These calculated values have been blurred a little, so none is exact

approximate DFT-HSE06 run on wurtzite AlN (P63mc), Hf on Al's site next to Zn on Al's site finished: donor level (+1/0) below Ec = 5.52 eV